Machine-learning estimates, not calculations

| compound | space group | case | method | remark | result |
|---|---|---|---|---|---|
| diamond | - | Ge occupying one C site immediately neighbouring the Ti-on-C substitution | estimated HSE06 | - | energy released by the reaction Ge_C(0) + Ti_C(-1) → Ge_C–Ti_C(-1) -1.2 eV |
| HfSiO4 | I41/amd | interstitial P diffusion, zircon-type, charge +1 | ML-r2SCAN | - | migration enthalpy 1.08 eV |
| monoclinic HfO2 | P21/c | N on O's site next to a vacancy of O | surrogate HSE06 | - | binding energy for N_O(-1) + v_O(-1) → N_O–v_O(-2) -0.17 eV |
| quartz-type GeO2 | - | Al on Ge's site next to Na on Ge's site | ML-HSE06 | - | reaction energy gain for Al_Ge(-1) + Na_Ge(-2) → Al_Ge–Na_Ge(-3) -0.64 eV |
| hexagonal La2O3 | P-3m1 | Ti on La's site next to a vacancy of O | ML-HSE06 | - | defect-pair binding energy for Ti_La(0) + v_O(+1) → Ti_La–v_O(+1) 0.33 eV |
| monoclinic ZrO2 | - | Sb on Zr's site next to interstitial Cl | surrogate HSE06 | - | binding energy (positive if they attract) (between neutral defects) 0.74 eV |
| zinc-blende ZnS | - | Al on Zn's site next to Ti on Zn's site | ML-HSE06 | - | binding energy for Al_Zn(+1) + Ti_Zn(+1) → Al_Zn–Ti_Zn(+2) -0.33 eV |
| silicon | - | C on Si's site next to P on Si's site | ML-HSE06 | shallow levels aren't counted | transition level above valence band (+1/0) 0.66 eV |